Q: What does ML-r2SCAN+rVV10 with HSE06 band edges give for the Ru(10-10) [P6_3/mmc]/GaAs(110) [F-43m] interface (remark: this method failed a lab check)?
A: The hole barrier is 0.72 eV.

Q: What does ML-DFT-r2SCAN give for CaPd4Si3 (P4/mmm)?
A: The daylight through a 10 nm film is 38.9 %.